Crystal  Space group  Case  Functional  Remark  Result
triclinic CaY2ReIrH12  P-1, No. 2  vacant yttrium site (VY), defect formation energy minimized over growth conditions  ML-r2SCAN with HSE06 band edges  further charges may be stable  formation energy with Fermi level in mid gap 3.55 eV
rhombohedral Pt3Ga2 (10-11) surface  R-3m, No. 166  -  ML-r2SCAN  -  work function 4.88 eV
sodium fluoride (100) (Fm-3m) on top of copper gallium sulfide (110) (I-42d)  -  -  ML-r2SCAN+rVV10  this method failed a lab check  work of separation 0.34 J/m²
PdGa5 on Ge(111)  -  -  ML-r2SCAN with HSE06 band edges  this method failed a lab check  electron barrier 0.69 eV
rhombohedral Li2O2  R3m, No. 160  -  ML-r2SCAN  -  hole mass 2.75 m_e
film of cesium hexafluorogermanate (111) (Fm-3m) on CaGa4O7(100) (C2/c)  -  -  ML-r2SCAN+rVV10 with HSE06 band edges  -  valence offset (film less substrate) -3.42 eV
β-AlGa0.5In0.5O3/β-Ga1.75In0.25O3 interface, coherently strained to (010)-oriented β-Al0.5Ga1.5O3  -  -  an ML model of a dielectric-dependent hybrid + SOC  this method failed a lab check  hole barrier from the first layer into the second 0.01 eV
monoclinic Ti3In2AsO10  P21/c, No. 14  -  ML-r2SCAN+U  -  hole mass 6.4 m_e
BaCaCoF6  P-31c  -  ML-PBEsol+U  without LO-TO splitting  highest zone-center phonon frequency 444 cm⁻¹
triclinic TaV3O10  P1, No. 1  -  ML-r2SCAN+U  -  hole mass 3.9 m_e
hafnium(0001) (P63/mmc) on top of NbIr3(111) (Pm-3m)  -  -  ML-r2SCAN+rVV10  this method failed a lab check  work of separation 5.63 J/m²
orthorhombic Ti2Os3Si  Cmmm, No. 65  -  ML-r2SCAN  -  plasma frequency 2.01 eV
orthorhombic Cd3BiO4F2  Pnma, No. 62  -  ML-HSE06  -  formation energy -1.36 eV per atom
orthorhombic Sr2ZnS3  Pnma, No. 62  -  ML-r2SCAN+rVV10  without LO-TO splitting  highest zone-center phonon frequency 331 cm⁻¹
amorphous Y38Si34Pt28 oxide  -  -  ML-r2SCAN  a learned potential made the glass  estimated gap with tail states 3.37 eV
LaNd3Ga6O15  R-3  -  ML-r2SCAN  4f levels left out  estimated band gap 4.27 eV